Calculated results with some random noise added

We ran approximate HSE06 hybrid DFT on a carbon–carbon defect pair (C_O–C_O) in HfO2 [#29] (remark: a level of C_O–C_O may be missing) and found that its binding energy E_b for (C_O–C_O) (q = 0) from C_O (q = 0) + C_O (q = 0) (positive = bound) is 4.92 eV.

When a carbon–phosphorus defect pair (C_i–P_C) in cubic diamond (C) is calculated with approximate HSE06 hybrid DFT, the binding energy E_b for (P_C–C_i) (q = +2) from P_C (q = +1) + C_i (q = +1) (positive = bound) is -0.13 eV.

When an oxygen–oxygen defect pair (O_N–O_N) in Si2N2O [#36] is calculated with approximate HSE06 hybrid DFT, the binding energy E_b for p-type limit, E_F = E_v (positive = bound) is -1.03 eV.

When a titanium–carbon defect pair (Ti_Mo–C_S) in molybdenite (MoS2) [#194] is calculated with approximate HSE06 hybrid DFT, the binding energy E_b for (C_S–Ti_Mo) (q = 0) from C_S (q = 0) + Ti_Mo (q = 0) (positive = bound) is 0.28 eV.

We ran approximate HSE06 hybrid DFT on a carbon–boron defect pair (C_Ge–B_Ge) in Ge and found that its binding energy E_b for neutral defects (positive = bound) is -1.26 eV.

We ran approximate HSE06 hybrid DFT on Ca on La's site next to a vacancy of La in rhombohedral LaAlO3 [R-3c] (remark: the host may rearrange around Ca_La–v_La(0)) and found that its binding energy E_b for neutral defects (positive = bound) is 1.37 eV.

We ran approximate HSE06 hybrid DFT on a silicon–oxygen defect pair (Si_In–O_P) in InP and found that its binding energy E_b for (O_P–Si_In) (q = +2) from O_P (q = +1) + Si_In (q = +1) (positive = bound) is 0.46 eV.

When a nitrogen–scandium defect pair (N_i–Sc_Al) in AlN is calculated with approximate HSE06 hybrid DFT, the binding energy E_b for (Sc_Al–N_i) (q = -3) from Sc_Al (q = 0) + N_i (q = -3) (positive = bound) is 0.54 eV.

We ran approximate HSE06 hybrid DFT on C on O's site next to interstitial Cu in α-quartz SiO2 [P3221] and found that its binding energy E_b for (C_O–Cu_i) (q = 0) from C_O (q = -1) + Cu_i (q = +1) (positive = bound) is 2.83 eV.

We ran approximate HSE06 hybrid DFT on a silicon–silicon defect pair (Si_Zn–Si_Zn) in ZnO (remark: Si_Zn–Si_Zn(+4) may not be converged) and found that its binding energy E_b for p-type limit, E_F = E_v (positive = bound) is -2.43 eV.

When a titanium–germanium defect pair (Ti_Al–Ge_Al) in alpha-Al2O3 [#167] is calculated with approximate HSE06 hybrid DFT, the binding energy E_b for (Ge_Al–Ti_Al) (q = -1) from Ge_Al (q = -1) + Ti_Al (q = 0) (positive = bound) is 0.28 eV.

We ran approximate HSE06 hybrid DFT on a cobalt–aluminum defect pair (Co_i–Al_Si) in Si and found that its binding energy E_b for (Al_Si–Co_i) (q = 0) from Al_Si (q = -1) + Co_i (q = +1) (positive = bound) is 0.7 eV.

When a vacancy–tin defect pair (V_In–Sn_In) in CuAu-I ordered In0.5Ga0.5As [#115] (an ordered alloy) is calculated with approximate HSE06 hybrid DFT (remark: Sn_In–v_In can rearrange into a lower defect; v_In can rearrange into a lower defect), the binding energy E_b for (Sn_In–V_In) (q = -2) from Sn_In (q = +1) + V_In (q = -2) + e⁻ (positive = bound) is 0.28 eV.

When As on N's site next to P on N's site in wurtzite GaN [P63mc] is calculated with approximate HSE06 hybrid DFT, the binding energy E_b for neutral defects (positive = bound) is 0.1 eV.

We ran approximate HSE06 hybrid DFT on Al on Zr's site next to Ca on Zr's site in monoclinic ZrO2 [P21/c] (remark: the host may rearrange around Al_Zr–Ca_Zr(0); the host may rearrange around Ca_Zr(0)) and found that its binding energy E_b for neutral defects (positive = bound) is 1.16 eV.

We ran approximate HSE06 hybrid DFT on a titanium–aluminum defect pair (Ti_Ga–Al_Ga) in monoclinic Ga2O3 and found that its binding energy E_b for Fermi level at the host's own trapped hole's level (positive = bound) is -0.1 eV.

When a gallium–aluminum defect pair (Ga_Hf–Al_Zr) in ordered Hf0.5Zr0.5O2 [#7] (an ordered alloy) is calculated with approximate HSE06 hybrid DFT (remark: the host may rearrange around Al_Zr–Ga_Hf(+1); the host may rearrange around Ga_Hf(+1)), the binding energy E_b for (Al_Zr–Ga_Hf) (q = +1) from Al_Zr (q = 0) + Ga_Hf (q = +1) (positive = bound) is 1.85 eV.

When a lanthanum–aluminum defect pair (La_Hf–Al_Si) in zircon-type HfSiO4 is calculated with approximate HSE06 hybrid DFT (remark: Al_Si–La_Hf can rearrange into a lower defect), the binding energy E_b for n-type limit, E_F = E_c (positive = bound) is -0.66 eV.

When a nitrogen–gallium defect pair (N_O–Ga_Ge) in rutile GeO2 [#136] is calculated with approximate HSE06 hybrid DFT (remark: Ga_Ge–N_O(+3) has rearranged away from the named sites; the host may rearrange around N_O(+4)), the binding energy E_b for (Ga_Ge–N_O) (q = +3) from Ga_Ge (q = -1) + N_O (q = +4) (positive = bound) is 2.66 eV.

When a vanadium-for-silicon substitution next to a sulfur-for-carbon substitution in 4H-SiC is calculated with approximate HSE06 hybrid DFT, the binding energy E_b for (S_C–vanadium_Si) (q = +2) from S_C (q = +2) + vanadium_Si (q = 0) (positive = bound) is 1.04 eV.

We ran approximate HSE06 hybrid DFT on a zinc–tantalum defect pair (Zn_Sn–Ta_Sn) in rutile SnO2 and found that its binding energy E_b for (Ta_Sn–Zn_Sn) (q = 0) from Ta_Sn (q = +1) + Zn_Sn (q = -1) (positive = bound) is 1.34 eV.

When Hf on In's site next to interstitial O in InGaZnO4 [P2/m] (an ordered alloy) is calculated with approximate HSE06 hybrid DFT, the binding energy E_b for (Hf_In–O_i) (q = +1) from Hf_In (q = +1) + O_i (q = 0) (positive = bound) is 0.38 eV.

When a vacancy–zinc defect pair (V_As–Zn_Ga) in GaAs is calculated with approximate HSE06 hybrid DFT (remark: the host may rearrange around Zn_Ga–v_As(-2); v_As can rearrange into a lower defect), the binding energy E_b for n-type limit, E_F = E_c (positive = bound) is 0.02 eV.

We ran approximate HSE06 hybrid DFT on a vacancy–lithium defect pair (V_Zn–Li_Zn) in ZnSe (remark: Li_Zn–v_Zn can rearrange into a lower defect; the host may rearrange around v_Zn(+1)) and found that its binding energy E_b for (Li_Zn–V_Zn) (q = 0) from Li_Zn (q = -1) + V_Zn (q = +1) (positive = bound) is 0.44 eV.